Surrogate-model predictions

Q: What does ML-estimated HSE06 give for Be on Zn's site next to a vacancy of S in zinc-blende ZnS (remark: shallow levels aren't counted)?
A: The ε(-1/-2) referenced to the valence band edge is 3.33 eV.

Task: estimate the ML-predicted HSE06 result for B on Si's site next to Ta on Si's site in HfSiO4 in I41/amd (remark: shallow levels aren't counted).
Answer: transition level above valence band (-1/-2) 6.24 eV